ML estimates for real and hypothetical materials (not first-principles results):

ML-HSE06 + SOC run on InxAl1−xN (x = 0.3125)/In0.0625Al0.8125Ga0.125N interface on a (0001) ZnO substrate finished: predicted band gap of In0.0625Al0.8125Ga0.125N = 4.22 eV
ML-HSE06 + SOC run on InxGa1−xAs (x = 0.5)/InxAl1−xP (x = 0.5625) interface on a (001) AlAs substrate finished: predicted band gap of In0.5625Al0.4375P = 2.22 eV
ML-HSE06 + SOC run on InxAl1−xAs (x = 0.125)/Si1−xGex (x = 0.0625) interface on a (110) Ge substrate finished: predicted band gap of Si0.9375Ge0.0625 = 0.90 eV
ML-HSE06 + SOC run on InxGa1−xSb (x = 0.5)/In0.5Al0.125Ga0.375As0.125Sb0.875 interface on a (110) GaSb substrate finished: predicted band gap of In0.5Al0.125Ga0.375As0.125Sb0.875 = 0.462 eV